However they are worded, all statements below give machine-learned estimates of the named method's results, not calculations or measurements. Some random noise has been added.

Property: interface segregation energy (lowest-energy interface site minus semiconductor bulk site); system: the WGe2/Si(111) interface with Ga on the Si sublattice (remark: an idealized interface); ML-r2SCAN value: about -0.67 eV.
Within ML-r2SCAN, the bulk-to-interface transfer energy (dopant energy at the best interface site minus that in the semiconductor) for the ZrGe2/Si(001) interface with Mg at a site normally held by Si (remark: an idealized interface) comes to -2.41 eV.
Checked the ML-r2SCAN segregation energy (final minus initial energy as the dopant leaves the semiconductor interior for the best interface site) for the Co interstitial located at the Si(111)/Nb3Ir boundary (remark: an idealized interface) and got about -1.6 eV.
ML-r2SCAN dopant segregation energy (best interface site relative to the semiconductor interior, negative if the interface is preferred) for Y2Au on Si(001) with a single Fe interstitial at the interface (remark: an idealized interface): about -1.8 eV.
If you need the interface segregation energy (referenced to the dopant inside the semiconductor, negative if the best interface site attracts it) for an interstitial C atom at the interface of Ru on Ge(110) (remark: an idealized interface), ML-r2SCAN gives about -2.99 eV.
ML-r2SCAN | the Li interstitial where Au3Cu meets Si(001) (remark: an idealized interface) | segregation energy per atom (most stable interface position minus a position inside the semiconductor) | -1.4 eV
For reference, the ML-r2SCAN interface segregation energy (lowest-energy interface site minus semiconductor bulk site) for Ni at an interstitial site at the Si(110) face beneath a layer of EuSi2 (ThSi2 type) (remark: an idealized interface) is about -2.4 eV.
The table lists the ML-r2SCAN segregation energy (negative when the best interface site is more stable than a site inside the semiconductor) for Ge occupying one Si site at the Si(001) face beneath a layer of amorphous Sc0.8Y0.2O1.5 (remark: an idealized interface; a learned potential made the glass) as 0.24 eV.
ML-r2SCAN puts the bulk-to-interface transfer energy (dopant energy at the best interface site minus that in the semiconductor) for an extra S atom between lattice sites at the buried interface of WB2-covered Si(111) (remark: an idealized interface) at -2.7 eV.
